Learned estimates of DFT results for possibly hypothetical materials (not first-principles results).

| Crystal | Method | Remark | Schottky barrier height for electrons [eV] |
|---|---|---|---|
| PtIn₂ on a Ge(111) substrate | ML-r²SCAN with HSE06 band edges | this method failed a lab check | 0.7 |
| PdGe on a ZnS(001) substrate | ML-r²SCAN with HSE06 band edges | this method failed a lab check | 1.6 |
| HfAl₃ on a Si(111) substrate, with Bi segregated at the interface | ML-r²SCAN with HSE06 band edges | this method failed a lab check | 0.3 |
| CuAl₂ on a GaAs(001) substrate | ML-r²SCAN with HSE06 band edges | this method failed a lab check | 0.6 |